two-layer P2TeO6
functional: ML-r²SCAN+rVV10
remark: this method failed a lab check
work of separation: 0.339 J/m2

PbAuAsO4 (space group P63mc)
functional: ML-r²SCAN and HSE06
static k value: 14.9

K2Au (space group P63/mmc)
functional: ML-r²SCAN+rVV10, from the Fermi surface
directionally averaged Drude plasma energy: 2.70 eV

cesium sodium scandium fluoride Cs3Na2ScF9 (space group P3)
functional: ML-hybrid DFT (HSE06)
estimated band gap Eg: 0.20 eV

amorphous Al72Si15Mg13 oxide
functional: ML-DFT (r2SCAN)
remark: a learned potential made the glass
formation energy: -3.06 eV per atom

SrCoOS (space group Cmcm), neutral Sr vacancy defect, at the Sr-rich extreme
functional: ML-DFT (r2SCAN)
defect formation energy: 5.61 eV

LaZn5(10-10)/SrZn2As2(0001)
functional: ML-r²SCAN+rVV10
remark: this method failed a lab check
work of separation: 1.64 J/m2

film of Ta0.9Si0.1O2.45 on monolayer MoSe2
functional: ML-r²SCAN with hybrid band edges
remark: a learned potential made the glass; this method failed a lab check
conduction-band offset ΔEc (insulator relative to the semiconductor): 0.65 eV